compound, symmetry, system, functional, result
GeZr3O8, P1, at 300 K, ML-DFT (r2SCAN), κ-weighted median phonon speed 3.4 km s⁻¹
LiMnSe₂, "Pmmn, #59", -, ML-DFT (r2SCAN), CIELAB lightness 56